Predictions of a model fitted to DFT (not first-principles results).

1. Ta2Mn2Co2Si5 (Ibam): ML-DFT-r2SCAN bulk modulus 196 GPa
2. Cs7TeSe9 (Fm-3m): ML-r²SCAN+rVV10 bulk modulus 15.2 GPa
3. InAl2P3 (Cmc21): ML-r²SCAN+rVV10 bulk modulus 84 GPa
4. MnTa2S6 (P-31m): ML-r²SCAN+rVV10 bulk modulus 43.7 GPa
5. CaPdPt (Imma): ML-DFT-PBEsol bulk modulus 134 GPa
6. Y2HgI6 (P-31m): ML-r²SCAN+rVV10 bulk modulus 11.7 GPa
7. Sr2Pd2Ag3 (C2/m): ML-DFT-r2SCAN bulk modulus 61 GPa
8. Tl2V3HS6 (P63/mcm): ML-DFT-r2SCAN bulk modulus 47.0 GPa
9. La3Re7Ag4Sn2W (C2/m): ML-DFT-r2SCAN bulk modulus 138 GPa
10. HfTiSi2 (P4/mmm): ML-DFT-r2SCAN bulk modulus 143 GPa
11. Ta3Ti5NiAgAu (I-4): ML-DFT-r2SCAN bulk modulus 160 GPa
12. Pb3Sn5O16 (Cmmm): ML-DFT-r2SCAN bulk modulus 180 GPa
13. Nb2S4O2 (R32): ML-r²SCAN+rVV10 bulk modulus 53 GPa
14. Be2ZnSe3 (C2/m): ML-r²SCAN+rVV10 bulk modulus 62 GPa
15. MgSiAgIrF10 (P-1): ML-DFT-r2SCAN bulk modulus 40.1 GPa
16. NaFe2GeN (Cmcm): ML-DFT-r2SCAN bulk modulus 86 GPa